All values below are estimates from a machine-learned model of what the named method would give, not calculations or measurements. Some random noise has been added.

The surrogate HSE06 hybrid DFT number for the complex binding energy (neutral pair from neutral constituents, positive = bound) of a titanium substitutional complexed with an indium substitutional in Ge (germanium) is about -0.18 eV.
The binding energy (positive if they attract) (between neutral defects) that surrogate HSE06 hybrid DFT assigns to the (N_Si–Sb_Si) defect complex in zinc-blende SiGe (F-43m, chemically ordered alloy) is 0.6 eV.
Checked the surrogate HSE06 hybrid DFT capture energy (drop in energy on adding one neutral interstitial to the neutral cluster) for one scandium atom in an interstitial position held at a vacant site bordered by four Bi in substitutional positions in diamond cubic silicon (Fd-3m) and got 0.6 eV.
Based on surrogate HSE06 hybrid DFT, the binding energy E$_b$ for neutral defects (energy cost of separating the pair) for a defect pair of Fe at a substitutional site and Ni at an interstitial site in α-Ge is estimated at 1.4 eV.
Evaluating the binding energy (positive if they attract) (between neutral defects) for Na in an interstitial position next to P substituting for Si in zincblende SiGe (F-43m, modeled as an ordered alloy) with surrogate HSE06 hybrid DFT gives 0.4 eV.
In the case of one niobium atom in an interstitial position held at a cluster of three Al substituted next to a vacancy in diamond cubic Si, the interstitial detachment energy (cost of moving the added interstitial far from the cluster, all species neutral) from surrogate HSE06 hybrid DFT is 2.2 eV.
Next is the lithium interstitial held at the vacancy-dopant cluster Bi2V in diamond cubic Si (Fd-3m) (remark: all defects neutral), where surrogate HSE06 hybrid DFT puts the interstitial-to-cluster binding energy at about 1.0 eV.
Note on the complex formed by Sc incorporated on the Si sublattice and an interstitial S atom in zinc-blende Si0.5Ge0.5 (F-43m, alloy in an ordered configuration): complex binding energy for neutral pair from neutral constituents (positive = bound) with surrogate HSE06 hybrid DFT is 1.7 eV.
Question: For H incorporated on the Si sublattice paired with As incorporated on the Ge sublattice in zinc-blende SiGe (F-43m, chemically ordered alloy), what is the binding energy (positive if they attract) (between neutral defects) in surrogate HSE06 hybrid DFT? Answer: 2.04 eV.
